Within ML-r²SCAN, Ca2CuH5 [Ama2] is found to have a static ε_r of 12.5.
Within ML-HSE06, a (0001)-oriented surface of Rb₃CeAc₃O₈ [R-3m] (from the bulk band edges) is found to have an ionisation energy of 2.44 eV.
A neutral plutonium vacancy (V(Pu)) in PuNi₂ [Fd-3m] (Pu-rich) was studied in ML-r²SCAN, where its formation enthalpy equals 2.01 eV.
Within ML-r²SCAN+rVV10, two-layer Ta₂CuTe₄ (remark: this method failed a lab check) is found to have a separation work of 0.395 J m-2.
Within ML-r²SCAN, aluminum in rhodium at 800 K is found to have a grain-boundary segregation free energy ΔG_seg of -0.17 eV.
A nickel atom occupying a gallium lattice site (Ni(Ga)) in ordered Ga₁.₅Al₀.₅O₃ [R-3] was studied in ML-r²SCAN with HSE06 band edges (remark: further charges may be stable), where its transition level ε(+1/0) measured from the VBM equals 1.69 eV.
Within ML-r²SCAN, Nd12Ir3Pd [P-6m2] (remark: 4f levels left out) is found to have an estimated band gap of 0.00 eV.
Within ML-r²SCAN, MgAu on AlP(001) is found to have an interface energy of 0.85 J m-2.
Within ML-HSE06, Al2MgAs2Te [P4/nmm] is found to have an estimated band gap of 1.43 eV.
Within ML-HSE06 + SOC, the InAlAs (In fraction 0.4375)–In₀.₃₁₂₅Ga₀.₆₈₇₅As₀.₃₁₂₅P₀.₆₈₇₅ heterointerface on a (110) GaAs₀.₁₂₅P₀.₈₇₅ substrate (remark: this method failed a lab check) is found to have a valence band step from In₀.₃₁₂₅Ga₀.₆₈₇₅As₀.₃₁₂₅P₀.₆₈₇₅ to In₀.₄₃₇₅Al₀.₅₆₂₅As of 0.18 eV.
the InP(110)/ErS interface was studied in ML-r²SCAN with HSE06 band edges (remark: this method failed a lab check; 4f levels left out), where its n-type barrier height equals 0.28 eV.
Within ML-HSE06 + SOC, the InAlAs (In fraction 0.25)–CdS heterointerface on a (001) GaAs substrate (remark: this method failed a lab check) is found to have a valence band step from CdS to In₀.₂₅Al₀.₇₅As of 1.15 eV.
Within ML-r²SCAN, BaPd₄B [Pnma] is found to have a bulk modulus K of 106 GPa.
Within ML-r²SCAN+rVV10, SiAlOxNy glass (Si:Al = 76:24, O:N = 92:8) (remark: a learned potential made the glass) is found to have a formation energy of -2.81 eV per atom.
Sr₃Zn₂FeNiP₄ [P4mm] was studied in ML-r²SCAN, where its formation enthalpy equals -0.86 eV per atom.
Within ML-r²SCANh, Zn₈ScIn₈B₇O₃₂ [Fmm2] is found to have an estimated band gap of 3.33 eV.
Within ML-r²SCAN, a neutral tellurium vacancy (V(Te)) in TeAs [P-6m2] (Te-rich) is found to have a formation enthalpy of 0.31 eV.
Li on Cd's site in HgCd2Te2Se [Cmc21] was studied in ML-r²SCAN+rVV10 with HSE06 band edges (remark: further charges may be stable), where its transition level ε(0/-1) measured from the VBM equals 0.02 eV.
Within ML-r²SCAN+rVV10, Zr₀.₆₁La₀.₁₈Y₀.₁₆Al₀.₀₅O₁.₈₀₅ glass (remark: a learned potential made the glass) is found to have a density of 5.51 g/cm³.
Ba₅P₃ [P6₃/mcm] was studied in ML-r²SCAN+rVV10, where its estimated band gap equals 0.00 eV.
Ta₂Se₃(10-1) on top of La₄Ti₃O₁₂(0001) was studied in ML-r²SCAN+rVV10 (remark: this method failed a lab check), where its interface separation energy equals 0.50 J m-2.
WSSe monolayer (Se side down) in contact with PtTe was studied in ML-r²SCAN+rVV10, where its unrelaxed W_sep equals 0.33 J m-2.
Within ML-r²SCAN+rVV10, PdSi(111) on top of BaHfN₂(001) (remark: this method failed a lab check) is found to have an interface separation energy of 1.54 J m-2.
Within ML-r²SCAN+rVV10, amorphous In52Si24W14Ga10 oxide (remark: a learned potential made the glass) is found to have a formation energy of -2.19 eV per atom.
RuAl(110) on CdF2(110) (fluorite structure) was studied in ML-r²SCAN+rVV10 with HSE06 band edges, where its n-type barrier height equals 0.17 eV.
AlSiOxNy glass (Al:Si = 73:27, O:N = 93:7) was studied in ML-r²SCAN (remark: a learned potential made the glass), where its ε(0) equals 7.5.
Within ML-r²SCAN, Mg3Nb on amorphous Al2O3 (remark: a learned potential made the glass) is found to have a rigid work of separation of 1.59 J m-2.
Within ML-r²SCAN, quasi-harmonic to first order, LiBiS₂ [I4₁/amd] is found to have a r2SCAN-calculated average linear thermal expansivity at room temperature of 26.0 ×10⁻⁶ K⁻¹.
Within ML-HSE06, CsRbSb₂P₂O₁₁ [C2/m] is found to have an estimated band gap of 4.87 eV.
Within ML-r²SCAN+rVV10, the Cu(111)/O-terminated PdCoO₂(0001) interface (remark: this method failed a lab check) is found to have a work of interfacial separation per unit area of 2.89 J m-2.
A tin atom occupying an indium lattice site (Sn(In)) in ordered In₀.₅Ga₀.₅As [P-4m2] (in the growth that favours it most) was studied in ML-r²SCAN+rVV10 with HSE06 band edges (remark: further charges may be stable), where its formation energy with the Fermi level at midgap equals -0.15 eV.
Within ML-RPBE, a (110)-oriented surface of Ir₃Mg [Fm-3m] is found to have a DFT (RPBE) adsorption energy for C* of 1.18 eV.